Values estimated by a neural network for real and hypothetical materials (not calculations)

| Formula | Symmetry | Method | Bulk modulus [GPa] |
|---|---|---|---|
| monoclinic SnTaO4 | No. 15 | ML-DFT (r2SCAN) | 131 |
| CaAuCuP2 | Pm | ML-DFT (r2SCAN) | 87 |
| orthorhombic Sr10Ac8P5Pd4Au17 | No. 25 | ML-r2SCAN+rVV10 | 66 |
| orthorhombic W2Rh3Ir3 | No. 47 | ML-DFT (r2SCAN) | 343 |
| trigonal ZnTa6C3Se6 | No. 162 | ML-DFT (r2SCAN) | 72 |
| Co5NiPt2 | Pbam | ML-DFT (r2SCAN) | 217 |
| orthorhombic V5Co9Sn4Pd18Ru3Pt3 | No. 65 | ML-DFT (r2SCAN) | 189 |
| triclinic AgSn12Si16As3 | No. 1 | ML-DFT (r2SCAN) | 65 |
| rhombohedral Ho3Al4 | No. 146 | ML-DFT (r2SCAN) | 71 |
| triclinic Pt8B15C | No. 1 | ML-DFT (r2SCAN) | 235 |
| La5GaSe4 | I4/m | ML-r2SCAN+rVV10 | 68 |
| tetragonal Eu2FeSnHg6IrRu | No. 129 | ML-DFT (r2SCAN) | 73 |